To the reader: each result here is what a machine-learned model estimates the named functional would give, not a calculation or measurement. Some random noise has been added.

For N on Ge's site next to interstitial Pd in zinc-blende SiGe (F-43m, an ordered alloy), surrogate HSE06 gives the binding energy (positive if they attract) (between neutral defects) as 1.5 eV.
The surrogate HSE06 functional places the binding energy (positive if they attract) (between neutral defects) for Cu_Si-Ca_Si in silicon at about 2.2 eV.
The predicted association energy (neutral pair from neutral constituents, positive if bound) for Fe on Si's site next to Te on Si's site in diamond cubic Si (Fd-3m), using surrogate HSE06, is about 2.3 eV.
With surrogate HSE06, the association energy for neutral pair from neutral constituents (energy cost of separating the pair) for the Re_Ge–Ptᵢ pair in Ge is 1.0 eV.
For Se on Ge's site next to interstitial Sc in zinc-blende SiGe (F-43m, an ordered alloy), surrogate HSE06 gives the complex binding energy (energy released on pairing) for neutral defects as 1.4 eV.
What does surrogate HSE06 give for the interstitial binding energy (relative to the existing neutral cluster and a distant neutral interstitial, positive if bound) of an interstitial nitrogen atom attached to a vacancy with one C on neighbouring lattice sites in diamond-cubic Ge (Fd-3m)? 3.2 eV.
The surrogate HSE06 functional places the attachment energy (one extra neutral interstitial joining a neutral cluster, positive if bound) for diamond-cubic Ge (Fd-3m) containing a single titanium interstitial attached to a complex of one vacancy and three Be on adjoining lattice sites at 2.16 eV.
As for F on Si's site next to interstitial Co in zinc-blende SiGe (F-43m, an ordered alloy), the pairing energy for neutral pair from neutral constituents (positive = bound) with surrogate HSE06 comes out at about 1.9 eV.
For the Tiᵢ-Mn_Ge associate in diamond-cubic Ge, we find the surrogate HSE06 association energy for neutral pair from neutral constituents (> 0 is attractive) to be about 2.5 eV.
In surrogate HSE06, the interstitial detachment energy (cost of moving the added interstitial far from the cluster, all species neutral) associated with Ge containing the Mo_i defect attached to the dopant-decorated vacancy Ga2V is 2.7 eV.
Entry for Bi on Si's site next to Y on Ge's site in zinc-blende SiGe (F-43m, an ordered alloy): surrogate HSE06 binding energy (positive if they attract) (between neutral defects) = about 1.9 eV.
Here the total binding energy (energy released on assembling the neutral cluster from isolated neutral defects) for a vacancy with three Sb and one B on neighbouring lattice sites in diamond cubic Si (Fd-3m) is given by surrogate HSE06 as 5.33 eV.
For the dopant-decorated vacancy Mg2Ga2V in diamond-cubic Ge (Fd-3m), we find the surrogate HSE06 total neutral-cluster binding energy to be about 3.51 eV.
For a pair made of Zn on the Si site and Cr on the Si site in zinc-blende Si0.5Ge0.5 (an ordered alloy), the surrogate HSE06 pair binding energy (neutral defects, energy cost of separating the pair) is about 0.13 eV.
